Estimated by a model fitted to DFT

surrogate r2SCAN+rVV10 run on hexagonal Ru₇B₃(101̄0)/MAX-phase Zr₂InN(0001) stack finished: W_sep = 5.4 J/m^2
surrogate r2SCAN+rVV10 run on monoclinic Ni₃Sn₄(001)/orthorhombic InOF(101) stack (remark: this method failed a lab check: work of separation) finished: W_sep = 1 J/m^2
surrogate r2SCAN+rVV10 run on Fddd TiSi2(111) on Fm-3m Co2MnGa(110) finished: W_sep = 3.4 J/m^2
surrogate r2SCAN+rVV10 run on Pnma ZrPtGe(001) on Fm-3m Al(110) finished: W_sep = 3.3 J/m^2
surrogate r2SCAN+rVV10 run on hexagonal MgB₂(101̄0)/tetragonal ZrH₂(101) stack finished: W_sep = 4.3 J/m^2
surrogate r2SCAN+rVV10 run on tetragonal CuAl₂(110)/CrB-type TaB(111) stack finished: W_sep = 3.5 J/m^2
surrogate r2SCAN+rVV10 run on Fd-3m SrPd2(100) on Fm-3m Cu(110) finished: W_sep = 2.4 J/m^2
surrogate r2SCAN+rVV10 run on orthorhombic Mo₂C(010)/tetragonal CuInSe₂(101) stack (remark: this method failed a lab check: work of separation) finished: W_sep = 2.4 J/m^2
surrogate r2SCAN+rVV10 run on Pm-3m ScPt3(100) on P63/mcm Hf5Al3N(10-10) finished: W_sep = 5.3 J/m^2
surrogate r2SCAN+rVV10 run on cubic HfB₁₂(100)/tetragonal Ir₃Si(001) stack finished: W_sep = 5.5 J/m^2
surrogate r2SCAN+rVV10 run on tetragonal NbAs(001)/perovskite Ti₃AlN(110) stack finished: W_sep = 4.5 J/m^2
surrogate r2SCAN+rVV10 run on cubic V₃Si(110)/tetragonal WSi₂(101) stack finished: W_sep = 4.8 J/m^2
surrogate r2SCAN+rVV10 run on P6/mmm LaZn5(10-10) on Pca21 Bi2MoO6(100) (remark: this method failed a lab check: work of separation) finished: W_sep = 2.4 J/m^2
surrogate r2SCAN+rVV10 run on Fm-3m Pd(110) on Fm-3m NbN(100) finished: W_sep = 2.8 J/m^2
surrogate r2SCAN+rVV10 run on cubic Laves phase YNi₂(110)/monoclinic ZrTe₃(001) stack finished: W_sep = 2.1 J/m^2
surrogate r2SCAN+rVV10 run on face-centered cubic Pb(111)/orthorhombic RuGa₂(001) stack (remark: this method failed a lab check: work of separation) finished: W_sep = 1.7 J/m^2